Properties predicted by machine learning

Formula; Method; Remark; n-SBH [eV]
MoSi2(110)/PbS(100) interface; ML-r²SCAN+rVV10 with HSE06 band edges; this method failed a lab check; -0.3
Fddd TiSi2(111) on R3c BiAlO3(11-20); ML-r²SCAN+rVV10 with HSE06 band edges; this method failed a lab check; 0.7
Ta2C(01-11)/cubic GeTe(110) interface; ML-r²SCAN+rVV10 with HSE06 band edges; this method failed a lab check; 0.3
Cs(110)/SrBi2O4(100) interface; ML-r²SCAN+rVV10 with HSE06 band edges; this method failed a lab check; 0.2